Surrogate-model predictions

ML-predicted HSE gives the Se(O)–O(i) complex in polar orthorhombic hafnium oxide [#29] an Eb (positive means attraction) for neutral defects of 1.28 eV. ML-predicted HSE gives the N(S)–Sc(Mo) complex in molybdenite (molybdenum disulfide) [#194] an Eb (positive means attraction) for (N(S)-Sc(Mo))²⁻ from N(S)⁻ + Sc(Mo)⁻ of -0.04 eV. ML-estimated HSE gives the Al(Hf)–Ta(Zr) complex in monoclinic HZO [#7] (an ordered alloy) an Eb (positive means attraction) for (Al(Hf)-Ta(Zr))⁴⁻ from Al(Hf)⁻ + Ta(Zr)³⁻ of -0.16 eV. surrogate HSE gives the Mg(Ga)–Cu(i) complex in gallium nitride an Eb (positive means attraction) for (Mg(Ga)-Cu(i))⁰ from Mg(Ga)⁻ + Cu(i)⁺ of 0.88 eV.